Machine-learning estimates.

Mg3V4Sn2Pd5Rh5 (space group C2/m)
functional: ML-r²SCAN
heat of formation: -0.47 eV per atom

bilayer NbOBr2
functional: ML-r2SCAN+rVV10
remark: this method failed a lab check
work of separation: 0.226 J/m2

La2Pt9Al (space group Cmmm), (132) surface
functional: an ML model of the study of adsorption in HSE06 (starting from r2SCAN's structures)
adsorption energy E_ads of H at the HSE06 level: -0.87 eV

ordered In0.25Al0.75P (space group P-43m)
functional: ML-r²SCAN
mean linear CTE at 300 K: 3.9 ppm/°C

Ta2Si in contact with AlGaSb2 (001)
functional: ML-r2SCAN with HSE06 band edges
remark: this method failed a lab check
barrier height Φ_Bn: 0.51 eV

cadmium nitride (Cd3N2) (space group I4/mmm), neutral Vac_N, N-rich growth conditions
functional: ML-r²SCAN
defect formation enthalpy ΔH_f: -0.33 eV

InxGa1−xAs (x = 0.8125)–CdS1−xTex (x = 0.3125) heterointerface, coherently strained to (001)-oriented ZnTe
functional: ML-HSE06+SOC
remark: this method failed a lab check
conduction-band offset (CdS0.6875Te0.3125 minus In0.8125Ga0.1875As): 0.44 eV

Cr2Ti5Ir (space group Amm2)
functional: ML-r²SCAN
plasma energy ħω_p: 2.67 eV

Cs2CaF4 (space group I4/mmm), F vacancy
functional: ML-HSE
remark: further charges may be stable
trap level E_t − E_v (+/0): 6.42 eV

Sn (space group Fd-3m), dilute Al solute
functional: ML-r²SCAN
ΔH_sol (elemental solute reference): 0.39 eV

tellurium (Te) (space group Im-3m), dilute Sn dopant
functional: ML-r²SCAN
ΔH_sol (elemental solute reference): -0.39 eV

GaCo6Ni9H6 (space group Amm2)
functional: ML-r²SCAN
K_0: 203 GPa

Sr2In2GaAuS8 (space group P1), (110) surface
functional: ML-r²SCAN
E_vac − E_VBM: 5.82 eV

In0.0625Al0.25Ga0.6875N–AlxGa1−xN (x = 0.5) heterointerface, coherently strained to (10−10)-oriented GaN
functional: ML-HSE06+SOC
remark: this method failed a lab check
conduction-band offset (Al0.5Ga0.5N minus In0.0625Al0.25Ga0.6875N): 0.41 eV

Sr4PtAg (space group C2/c)
functional: ML-r²SCAN
plasma energy ħω_p: 2.47 eV

Sc2ZrO5 (space group Cmcm)
functional: ML-r2SCAN+U
estimated bandgap: 4.93 eV